Q: What does ML-DFT-r2SCAN give for CaZr2O4 (space group P21)?
A: The plasma energy is 1.0 eV.

Task: estimate the ML-r2SCAN+U result for BaCaBeZnS2O2 (space group P-1).
Answer: formation energy from the elements -2.3 eV/atom

Task: estimate the ML-DFT-r2SCAN result for an Al3FeGe4Ta4(100) slab (space group P-43m).
Answer: work function Φ 4.2 eV

Task: estimate the ML-DFT-r2SCAN result for amorphous lanthanum silicon tantalum titanium oxide (La0.32Si0.31Ta0.26Ti0.11O1.97) (remark: a learned potential made the glass).
Answer: formation energy per atom -3.2 eV/atom

Q: What does ML-DFT-r2SCAN give for BaCuLi2O8V2 (space group C2/c) (at T = 300 K)?
A: The isotopically pure lattice thermal conductivity is 2.4 W m-1 K-1.

Q: What does ML-r2SCAN+rVV10 with HSE06 band edges give for the cubic SiGe(110)/hexagonal CdS(10-10) heterojunction?
A: The VBO (film − the substrate) is 1.7 eV.

Q: What does ML-DFT-r2SCAN give for Cu2FeIn3La2Mn3 (space group P63/mmc)?
A: The bulk modulus B0 is 72 GPa.

Task: estimate the ML-r2SCAN with HSE06 band edges result for a niobium-for-polonium substitution in O2Po (space group Fm-3m) (under the most favorable growth conditions for the defect) (remark: further charges may be stable).
Answer: defect formation energy with EF halfway between the VBM and CBM 0.1 eV

Task: estimate the ML-HSE06 + spin-orbit coupling result for In0.625Al0.0625Ga0.3125As0.625P0.375/In0.75Al0.1875Ga0.0625P on GaAs(001) (remark: this method failed a lab check).
Answer: CBO (second layer − the first layer) 0.4 eV

Q: What does ML-r2SCAN+rVV10 give for the cubic SnF3(100)/orthorhombic Cs2S3(110) interface (remark: this method failed a lab check)?
A: The work of separation per unit area is 0.3 J m⁻².

Task: estimate the ML-DFT-r2SCAN result for Mg5Pd3Ti3Zn6 (space group Cmmm).
Answer: shear elastic modulus 43 GPa

Q: What does ML-HSE06 + spin-orbit coupling give for the InxAl1−xP (x = 0.8125)/In0.1875Al0.75Ga0.0625As heterojunction, pseudomorphic on InP(001) (remark: this method failed a lab check)?
A: The CBO (second layer − the first layer) is 0.2 eV.